Machine-learning estimates, not calculations

compound	method	remark	ideal work of separation [J/m^2]
NbAu2(11-20)/Mo3Ge(100) interface	surrogate r2SCAN+rVV10	-	3.81
Pnnm PtGe2(110) on Pnnm CrB4(100)	surrogate r2SCAN+rVV10	-	3.3
LaRh(010)/indium(101) interface	surrogate r2SCAN+rVV10	-	1.71
iron monostannide (0001)/ScPtSb(110) interface	surrogate r2SCAN+rVV10	this method failed a lab check: work of separation	2